Ra4HfV8Sn3O32 in P21/c, monoclinic, for T = 300 K | ML-DFT (r2SCAN) | lattice thermal diffusivity (D_lat): 0.5 mm²/s
Sr4PbCl10 in I4/m, tetragonal | ML-r2SCAN+rVV10 | estimated E_gap with SO coupling: 4.2 eV